Machine-learning estimates, not calculations

* Pm-3m LaPb3(111) on F-43m BeSe(111)A: estimated r2SCAN+rVV10 (remark: this method failed a lab check: work of separation) work of separation 0.96 J/m2
* Co2B(101)/Ti6Ge5(110): estimated r2SCAN+rVV10 work of separation 3.86 J/m2
* Cmcm YSi(010) on P63mc ZnS(10-10) [4H polytype]: estimated r2SCAN+rVV10 (remark: this method failed a lab check: work of separation) work of separation 1.59 J/m2
* TiTc(100)/Ag3Sn(001): estimated r2SCAN+rVV10 work of separation 3.41 J/m2
* R-3m LiPb(10-11) on Pnma Sr3SiO(100): estimated r2SCAN+rVV10 (remark: this method failed a lab check: work of separation) work of separation 1.02 J/m2
* RuB2(100)/hexagonal CdS(10-10): estimated r2SCAN+rVV10 (remark: this method failed a lab check: work of separation) work of separation 1.42 J/m2
* Pm-3m TiIr3(100) on R-3m Bi2Te3(0001): estimated r2SCAN+rVV10 (remark: this method failed a lab check: work of separation) work of separation 2.03 J/m2
* SrNbO3(010)/GaAs(100): estimated r2SCAN+rVV10 (remark: this method failed a lab check: work of separation) work of separation 1.54 J/m2
* Co2Si(001)/BaPbO3(121): estimated r2SCAN+rVV10 (remark: this method failed a lab check: work of separation) work of separation 3.5 J/m2
* SmSI(0001)/Rb2TeCl6(111): estimated r2SCAN+rVV10 work of separation 0.17 J/m2
* YGa2(10-11)/ThCl4(101): estimated r2SCAN+rVV10 (remark: this method failed a lab check: work of separation) work of separation 0.56 J/m2
* Th(111)/NaCl(100): estimated r2SCAN+rVV10 (remark: this method failed a lab check: work of separation) work of separation 0.28 J/m2